| formula | symmetry | functional | result |
|---|---|---|---|
| orthorhombic Pr3Ta2FeP3 | Pnma | ML-r²SCAN | universal anisotropy index A^U 0.44 |
| triclinic Ni2MoO5 | P1 | ML-r2SCAN+U | saturation magnetization 0.000 T |
| trigonal InAlSnO5 | P3m1 | ML-r²SCAN | me* (∥ ab) 0.29 m_0 |
| orthorhombic Ba6Mn2TeS7 | Amm2 | ML-r2SCAN+U and HSE06 | unsigned hydrostatic piezo coefficient dh 1.59 pC/N |